Machine-learning estimates, not calculations

[ML-estimated HSE06] anatase TiO2 in I41/amd, complex of Fe in place of one Ti atom and a Hf_Ti substitution (remark: shallow levels aren't counted): charge transition level (+2/+1) below the conduction band minimum = 3.05 eV
[surrogate HSE06] bixbyite Y2O3, nearest-neighbour pair of Te at a site normally held by O and the Fe-on-Y substitution: fixed-charge binding energy (q = +4) = 1.44 eV
[ML-HSE06] α-quartz SiO2, C on Si's site next to I on O's site (remark: shallow levels aren't counted): energy of the +2/+1 transition above the valence band top = 0.71 eV
[ML-predicted HSE06] β-Si3N4, Sc on Si's site next to interstitial H: neutral binding energy = 4.68 eV